Estimated by a model fitted to DFT

compound; theory; remark; work of separation [J/m²]
cubic NbC (100)/hexagonal BaAgSb (0001); ML-r2SCAN+rVV10; this method failed a lab check: work of separation; 0.53
CrB-type NiB (010)/rhombohedral B13C2 (0001); ML-r2SCAN+rVV10; -; 2.75
Chevrel-phase Mo3Te4 (11-20)/monoclinic TaTe2 (20-1); ML-r2SCAN+rVV10; -; 0.36
Fm-3m Ag(100) on C2/m BiSe2(100); ML-r2SCAN+rVV10; this method failed a lab check: work of separation; 1.18